Learned estimates of DFT results for possibly hypothetical materials

We ran ML-r2SCAN+rVV10 with HSE06 band edges on Al5C3N(0001) on an AlGaAs2(100) [zincblende (110)] substrate and found that its valence band offset E_v(film) − E_v(substrate) is -0.37 eV.

When rhombohedral BaTiO3(11-20) on a BiO2(100) substrate is calculated with ML-r2SCAN+rVV10 with HSE06 band edges, the valence band offset E_v(film) − E_v(substrate) is -0.24 eV.

We ran ML-r2SCAN+rVV10 with HSE06 band edges on 1L MoTe2 on a VS2 electrode (remark: this method failed a lab check) and found that its Schottky barrier Φ_n is 1.30 eV.

We ran ML-r2SCAN on orthorhombic Ni2La3Ge3 [Cmcm, No. 63] and found that its predicted energy band gap is 0.00 eV.